Surrogate-model predictions for materials that may not exist:

Q: What does ML-r²SCAN+rVV10 give for a film of Cd(0001) on KBr(110) (remark: this method failed a lab check)?
A: The separation work is 0.3 J m⁻².

Q: What does ML-r²SCAN with hybrid band edges give for amorphous Al0.5Ho0.5O0.91N0.39 on Ge (remark: a learned potential made the glass; this method failed a lab check; 4f levels left out)?
A: The conduction band step from Ge to Al$_{0.5}$Ho$_{0.5}$O$_{0.91}$N$_{0.39}$ is 2.2 eV.

Q: What does ML-r²SCAN+U give for K2NiO2 (space group Immm)?
A: The high-frequency dielectric constant ε$_∞$ is 3.4.

Task: estimate the ML-r²SCAN+rVV10 with HSE06 band edges result for a film of Co(0001) on 4H-structured SiC(10−10).
Answer: Schottky barrier height for electrons 1.6 eV